Provenance: each value below was estimated by a machine-learned model emulating the named method, and none was calculated or measured. Some random noise has been added.

Q: What is the surrogate r2SCAN work of separation (relaxed separated slabs minus the joined interface, per unit area, with the impurity on its preferred side) for a layer of titanium (0001) on a substrate of scandium nitride (001) with zirconium at a coverage of 1.30 ML sandwiched between them (remark: not checked against measurements)? A: about 2.87 J/m2.
With exchange and correlation described by surrogate r2SCAN, the work of separation (relaxed separated slabs minus the joined interface, per unit area, with the impurity on its preferred side) for the indium (101)/zirconium carbide (001) stack with nitrogen at a coverage of 1 ML between the layers (remark: not checked against measurements) is 0.4 J/m2.
As for the thallium (0001)/molybdenum disilicide (101) interface after the addition of 5.3e14 oxygen atoms per square centimetre (remark: this method has passed no lab check, and failed one on pairs that react), the relaxed separation energy per unit area with surrogate r2SCAN+rVV10 comes out at about 1.18 J/m2.
The surrogate r2SCAN+rVV10 work of separation after relaxation for the gold (111)/strontium molybdate (001) junction incorporating oxygen at 12.1 atoms per nm² (remark: this method failed a lab check: a work of adhesion's change between two substrates) is 0.36 J/m2.
Within surrogate r2SCAN+rVV10, the relaxed interfacial work of separation for the nickel (111)-on-bismuth oxide (-101) interface carrying 3.3e14 boron atoms per square centimetre (remark: this method failed a lab check: a work of adhesion's change between two substrates) comes to about 2.38 J/m2.
The predicted relaxed separation energy per unit area for titanium (0001) on zinc fluoride (100) with boron at a dose of 1.4e15 cm^-2 between them (remark: not checked against measurements), using surrogate r2SCAN, is 0.8 J/m2.
Entry for the molybdenum (110)/Ti-terminated titanium diboride (0001) stack with 0.89 ML of hydrogen between the layers (remark: not checked against measurements): surrogate r2SCAN interfacial work of separation = about 3.5 J/m2.
At the surrogate r2SCAN level, the work of separation (relaxed, with the impurity staying on whichever surface gives the lower energy) for the rhodium (001)/B-terminated niobium diboride (0001) stack with 8.6e14 sulfur atoms per square centimetre between the layers (remark: not checked against measurements) is 0.24 J/m2.
When indium (101)/ruthenium dioxide (110) with carbon at 4.1 atoms per nm² between film and substrate (remark: this method has passed no lab check, and failed one on pairs that react) is treated with surrogate r2SCAN+rVV10, the work of separation is about 1.0 J/m2.
